Crystal, Space group, Method, Intensity reflection coefficient at 650 nm [%]
Ga2LaNi2Sr, No. 164, ML-r2SCAN, 61
La3HfAs4, Cmmm, ML-r2SCAN, 36